Surrogate-model predictions

compound & method & remark & result \\
\hline
TaVO5(010)/CaZn2P2(0001) interface & ML-r²SCAN+rVV10 & - & separation work 0.58 J/m2 \\
Ce(001) deposited on KCl(001) (rock salt structure) & ML-r²SCAN+rVV10 & this method failed a lab check: a work of adhesion's change between two substrates & ideal work of separation (W_sep) 0.38 J/m2 \\